a-SiO2/(Gd,W)O_x/a-HfO2 (Gd:W = 50:50 in the interlayer) / ML-DFT-r2SCAN (remark: a learned potential made the glass; this method failed a lab check; the HfO2 is largely crystalline) / ΔV_T: -0.251 V
a-SiO2/(Sc,Yb)O_x/a-HfO2 (Sc:Yb = 50:50 in the interlayer) / ML-DFT-r2SCAN (remark: a learned potential made the glass; this method failed a lab check; the HfO2 is largely crystalline) / ΔV_T: -0.179 V
a-SiO2/(Dy,Li)O_x/a-HfO2 (Dy:Li = 50:50 in the interlayer) / ML-DFT-r2SCAN (remark: a learned potential made the glass; this method failed a lab check; the HfO2 is largely crystalline) / ΔV_T: -0.677 V
a-SiO2/(Be,Yb)O_x/a-HfO2 (Be:Yb = 50:50 in the interlayer) / ML-DFT-r2SCAN (remark: a learned potential made the glass; this method failed a lab check; the HfO2 is largely crystalline) / ΔV_T: -0.139 V
a-SiO2/(Zr,P)O_x/a-HfO2 (Zr:P = 75:25 in the interlayer) / ML-DFT-r2SCAN (remark: a learned potential made the glass; this method failed a lab check; the HfO2 is largely crystalline) / ΔV_T: -0.179 V
a-SiO2/(Lu,Pa)O_x/a-HfO2 (Lu:Pa = 75:25 in the interlayer) / ML-DFT-r2SCAN (remark: a learned potential made the glass; this method failed a lab check; the HfO2 is largely crystalline) / ΔV_T: -0.128 V
a-SiO2/(Tb,Gd)O_x/a-HfO2 (Tb:Gd = 75:25 in the interlayer) / ML-DFT-r2SCAN (remark: a learned potential made the glass; this method failed a lab check; the HfO2 is largely crystalline) / ΔV_T: -0.423 V
SiO2/HfO2 (amorphous, dipole layer: Y oxide) / ML-DFT-r2SCAN (remark: a learned potential made the glass; this method failed a lab check; the HfO2 is largely crystalline) / ΔV_T: -0.389 V
a-SiO2/(Ta,B)O_x/a-HfO2 (Ta:B = 75:25 in the interlayer) / ML-DFT-r2SCAN (remark: a learned potential made the glass; this method failed a lab check; the HfO2 is largely crystalline) / ΔV_T: -0.211 V
a-SiO2/(Al,U)O_x/a-HfO2 (Al:U = 75:25 in the interlayer) / ML-DFT-r2SCAN (remark: a learned potential made the glass; this method failed a lab check; the HfO2 is largely crystalline) / ΔV_T: 0.090 V
a-SiO2/(Ta,In)O_x/a-HfO2 (Ta:In = 75:25 in the interlayer) / ML-DFT-r2SCAN (remark: a learned potential made the glass; this method failed a lab check; the HfO2 is largely crystalline) / ΔV_T: -0.159 V
a-SiO2/(Al,Pr)O_x/a-HfO2 (Al:Pr = 75:25 in the interlayer) / ML-DFT-r2SCAN (remark: a learned potential made the glass; this method failed a lab check; the HfO2 is largely crystalline) / ΔV_T: -0.139 V